Surrogate-model predictions

- FeNi3(110) (Pm-3m)/HfIr3(110) (Pm-3m) interface: surrogate r2SCAN+rVV10 work of separation 4.4 J m-2
- Nb3B2(111) (P4/mbm)/Ni2Si(101) (Pnma) interface: surrogate r2SCAN+rVV10 work of separation 4.5 J m-2
- PtGe(001) (Pnma)/WSi2(001) (I4/mmm) interface: surrogate r2SCAN+rVV10 work of separation 2.6 J m-2
- V3B2(201) (P4/mbm)/Zr3Al3C5(0001) (P63/mmc) interface: surrogate r2SCAN+rVV10 work of separation 3 J m-2
- P42/mnm MgTa2O6(100) on Pa-3 RuTe2(100): surrogate r2SCAN+rVV10 work of separation 0.6 J m-2
- MoS2(0001) (P63/mmc)/SrZnF4(101) (I41/a) interface: surrogate r2SCAN+rVV10 work of separation 0.3 J m-2
- P-6m2 ZrTe(11-20) on R-3m RbDyS2(11-20): surrogate r2SCAN+rVV10 (remark: this method failed a lab check: work of separation) work of separation 1 J m-2
- Pm-3m YAg(111) on Fm-3m Ag(111): surrogate r2SCAN+rVV10 work of separation 2.2 J m-2
- Ta-terminated TaB2(0001) with a Nb(110) overlayer: surrogate r2SCAN+rVV10 (remark: this method has passed no lab check, and failed one on pairs that react) work of separation 5.4 J m-2
- Pt2Ge3(100) (Pnma)/CoGe2(110) (Cmce) interface: surrogate r2SCAN+rVV10 work of separation 2.7 J m-2
- Ir(111) on BaWO4(001) (scheelite structure): surrogate r2SCAN+rVV10 (remark: this method failed a lab check: a work of adhesion's change between two substrates) work of separation 0.8 J m-2
- F-43m TiPtGe(110) on I-42d CuInSe2(110): surrogate r2SCAN+rVV10 work of separation 2 J m-2
- Pm-3m NbRh3(110) on Pnma YCrO3(001): surrogate r2SCAN+rVV10 (remark: this method failed a lab check: work of separation) work of separation 2.8 J m-2
- NbC(100) (Fm-3m)/AlInN2(110) (Pmc21) [wurtzite (10-10)] interface: surrogate r2SCAN+rVV10 (remark: this method failed a lab check: work of separation) work of separation 1.6 J m-2
- Zr2InN(10-10) (P63/mmc)/SiTe2(0001) (P-3m1) interface: surrogate r2SCAN+rVV10 work of separation 1.5 J m-2
- P-3m1 Ta2C(01-11) on Pm-3m SrMg(110): surrogate r2SCAN+rVV10 work of separation 1.9 J m-2